Machine-learning estimates, not calculations

Task: estimate the ML-predicted HSE06 result for a N_O substitution beside substitutional In on the Hf sublattice in Hf0.5Zr0.5O2 in hafnia's polar orthorhombic form, with Hf and Zr in alternate (001) planes.
Answer: binding energy with pair and constituents neutral 1.7 eV